Ga (P63/mmc), dilute O solute by ML-r²SCAN => E_sol relative to the pure solute element -0.9 eV
Li5BiMo4O16 (I41/a), at 300 K by ML-r²SCAN => lattice thermal conductivity κ_pure of isotopically pure material 1.2 W m⁻¹ K⁻¹
monoclinic Ca3Ce2P6Zr (C2/m) by ML-r2SCAN+rVV10 => r2SCAN-BTE orientationally averaged lattice thermal conductivity at 300 K in the isotopically pure limit 9 W m⁻¹ K⁻¹
NiAl (110) coating on YAlO3 (001) by ML-r2SCAN+rVV10 (remark: this method failed a lab check) => interfacial cleavage energy 1.5 J m⁻²
triclinic C18H28N4O8 (P-1) by ML-r2SCAN+rVV10 => hole effective mass 9 m₀
trigonal MoO48Ta14TcZn8 (P312) by ML-r2SCAN, with HSE06's ε∞ => static dielectric constant ε0 30
GaPd4 (I4/m) by ML-r²SCAN => modulus of rigidity 44 GPa
orthorhombic dicerium tritelluride (Ce2Te3) (Pnma) by ML-r2SCAN and r2SCAN+rVV10 => static dielectric constant ε0 22